Sc3Sb5S12 (P21/m), (10-1) surface, from the bulk band edges by ML-HSE06 hybrid DFT -> IP 5.6 eV
Ti2Rh2CaGa (Pm) by ML-r2SCAN meta-GGA -> bulk modulus 115 GPa
Si₀.₄₁Y₀.₃₄B₀.₂₁Al₀.₀₄O₁.₇₀₅ glass by ML-r2SCAN+rVV10 (remark: a learned potential made the glass) -> formation energy relative to the pure elements -3.2 eV/atom
Mg4GeO5 (C2/m) by ML-r2SCAN+U (remark: without LO-TO splitting) -> top zone-centre optical mode 595 1/cm